ML estimates (not calculations)

* CaMgCl4 (P2/m, No. 10): ML-r2SCAN+rVV10 (remark: without LO-TO splitting) highest zone-center phonon 328 cm⁻¹
* Zn4GeSiS4 (R3m, No. 160): ML-r²SCAN (remark: without LO-TO splitting) highest zone-center phonon 425 cm⁻¹
* TeSeO4 (Cc): ML-r²SCAN (remark: without LO-TO splitting) highest zone-center phonon 831 cm⁻¹
* Rb6Sc2Be3Si3Te6Se9 (P-1, No. 2): ML-r²SCAN (remark: without LO-TO splitting) highest zone-center phonon 592 cm⁻¹
* LiAlCr4S8 (F-43m, No. 216): ML-r2SCANh (remark: without LO-TO splitting) highest zone-center phonon 432 cm⁻¹
* Ba2CuSi2O7 (I4/mcm, No. 140): ML-r2SCAN+U (remark: without LO-TO splitting) highest zone-center phonon 1040 cm⁻¹
* Ge9Se12O2F8 (P21/c, No. 14): ML-r²SCAN (remark: without LO-TO splitting) highest zone-center phonon 922 cm⁻¹
* Cu2MgSiSe2S2 (Fmm2, No. 42): ML-HSEsol (remark: without LO-TO splitting) highest zone-center phonon 478 cm⁻¹
* LiAlGe6Te11 (I-42d, No. 122): ML-r²SCAN (remark: without LO-TO splitting) highest zone-center phonon 323 cm⁻¹
* Nb4FeP (P4/mcc): ML-r²SCAN (remark: without LO-TO splitting) highest zone-center phonon 364 cm⁻¹
* HgMg4Te5 (I-4, No. 82): ML-HSEsol (remark: without LO-TO splitting) highest zone-center phonon 273 cm⁻¹
* PbSm2ZrO7 (P4122, No. 91): ML-r²SCAN (remark: without LO-TO splitting) highest zone-center phonon 696 cm⁻¹
* LaGa3O6 (Cmc21): ML-r2SCAN+rVV10 (remark: without LO-TO splitting) highest zone-center phonon 770 cm⁻¹
* Zn2SnSiN4 (I-42m, No. 121): ML-r²SCAN (remark: without LO-TO splitting) highest zone-center phonon 811 cm⁻¹
* EuMg2Te2P3 (P1): ML-r2SCAN+rVV10 (remark: without LO-TO splitting) highest zone-center phonon 419 cm⁻¹
* stannous tungstate (C2/c, No. 15): ML-r²SCAN (remark: without LO-TO splitting) highest zone-center phonon 938 cm⁻¹
* CaLaGaCrO6 (Pc, No. 7): ML-r2SCAN+U (remark: without LO-TO splitting) highest zone-center phonon 746 cm⁻¹
* Am2Os2O7 (Fd-3m, No. 227): ML-r²SCAN (remark: without LO-TO splitting) highest zone-center phonon 676 cm⁻¹
* Mg2TaN2 (P63/mmc): ML-r2SCAN+rVV10 (remark: without LO-TO splitting) highest zone-center phonon 666 cm⁻¹
* VRhO4 (C2/m, No. 12): ML-r2SCAN+U (remark: without LO-TO splitting) highest zone-center phonon 885 cm⁻¹
* Ba2InNbS6 (P21/c, No. 14): ML-r²SCAN (remark: without LO-TO splitting) highest zone-center phonon 399 cm⁻¹
* AgBiO2 (Pnma, No. 62): ML-r2SCAN+rVV10 (remark: without LO-TO splitting) highest zone-center phonon 591 cm⁻¹
* BeCO3 (R-3c): ML-r²SCAN (remark: without LO-TO splitting) highest zone-center phonon 1484 cm⁻¹
* Mg3WN4 (Pmn21): ML-r²SCAN (remark: without LO-TO splitting) highest zone-center phonon 906 cm⁻¹